Estimated by a model fitted to DFT

ML-estimated r²SCAN+rVV10 run on AuSn (0001) [P63/mmc] grown on PdHg (101) [P4/mmm] finished: work of separation = 1.83 J/m²
ML-estimated r²SCAN+rVV10 run on KHoS2 (10-14) [R-3m] grown on Cu2O (110) [Pn-3m] finished: work of separation = 1.29 J/m²
ML-estimated r²SCAN+rVV10 run on P42/mnm IrO2(100) on Pm-3m TiRe(111) finished: work of separation = 5.06 J/m²
ML-estimated r²SCAN+rVV10 run on Li (110) [Im-3m] grown on Rb2SnCl6 (110) [Fm-3m] (remark: this method failed a lab check: work of separation) finished: work of separation = 1.51 J/m²
ML-estimated r²SCAN+rVV10 run on Sb(0001) on Ta2B(101) (CuAl2 structure) (remark: this method has passed no lab check, and failed one on pairs that react) finished: work of separation = 2.36 J/m²
ML-estimated r²SCAN+rVV10 run on Cd(0001) on TiAl-ended Ti3AlC(111) (antiperovskite structure) (remark: this method has passed no lab check, and failed one on pairs that react) finished: work of separation = 2.16 J/m²
ML-estimated r²SCAN+rVV10 run on KNO3 (11-20) [R3m] grown on Sm2O2S (0001) [P-3m1] finished: work of separation = 0.66 J/m²
ML-estimated r²SCAN+rVV10 run on Nb (110) [Im-3m] grown on TaSi2 (10-11) [P6422] finished: work of separation = 4.18 J/m²
ML-estimated r²SCAN+rVV10 run on Nb3Te (111) [Pm-3n] grown on RuP2 (010) [Pnnm] (remark: this method failed a lab check: work of separation) finished: work of separation = 3.19 J/m²
ML-estimated r²SCAN+rVV10 run on Co(0001) on C(111) (diamond structure) (remark: this method failed its lab check) finished: work of separation = 2.39 J/m²
ML-estimated r²SCAN+rVV10 run on Al (110) [Fm-3m] grown on Y2C3 (100) [I-43d] finished: work of separation = 1.87 J/m²
ML-estimated r²SCAN+rVV10 run on MoP (10-11) [P-6m2] grown on SrAgP (10-10) [P63/mmc] (remark: this method failed a lab check: work of separation) finished: work of separation = 1.5 J/m²
ML-estimated r²SCAN+rVV10 run on Rh(111) on C-ended W2C(110) (ζ-Fe2N structure) (remark: this method has passed no lab check, and failed one on pairs that react) finished: work of separation = 4.03 J/m²
ML-estimated r²SCAN+rVV10 run on LaSb (100) [Fm-3m] grown on SrIn2O4 (001) [Pnma] (remark: this method failed a lab check: work of separation) finished: work of separation = 1.12 J/m²
ML-estimated r²SCAN+rVV10 run on SnWO4 (010) [Pnna] grown on ZnGeN2 (010) [Pna21] finished: work of separation = 1.1 J/m²
ML-estimated r²SCAN+rVV10 run on P4/mmm MnPt(101) on P63/mmc SrIn2P2(0001) (remark: this method failed a lab check: work of separation) finished: work of separation = 2.15 J/m²
ML-estimated r²SCAN+rVV10 run on Pbam Ru5Si3(010) on Pm-3m TiIr3(100) finished: work of separation = 5 J/m²
ML-estimated r²SCAN+rVV10 run on TiRu (111) [Pm-3m] grown on MgTiO3 (0001) [R-3] (remark: this method failed a lab check: work of separation) finished: work of separation = 1.79 J/m²
ML-estimated r²SCAN+rVV10 run on Sr (001)/TaN (10−11) (ε-TaN type) (remark: this method has passed no lab check, and failed one on pairs that react) finished: work of separation = 1.93 J/m²
ML-estimated r²SCAN+rVV10 run on Os (0001)/molybdenum disilicide-type MoSi2 (101) (remark: this method has passed no lab check, and failed one on pairs that react) finished: work of separation = 4.75 J/m²
ML-estimated r²SCAN+rVV10 run on La (0001) [P63/mmc] grown on SnSe2 (0001) [P-3m1] (remark: this method failed a lab check: work of separation) finished: work of separation = 3.01 J/m²
ML-estimated r²SCAN+rVV10 run on NdZn (100) [Pm-3m] grown on Fe (100) [Im-3m] finished: work of separation = 3.09 J/m²
ML-estimated r²SCAN+rVV10 run on NiAl(110) on B-ended Ta2B(001) (CuAl2 structure) (remark: this method has passed no lab check, and failed one on pairs that react) finished: work of separation = 3.59 J/m²
ML-estimated r²SCAN+rVV10 run on Au (100) [Fm-3m] grown on Hf3Ge (100) [P42/n] finished: work of separation = 4.08 J/m²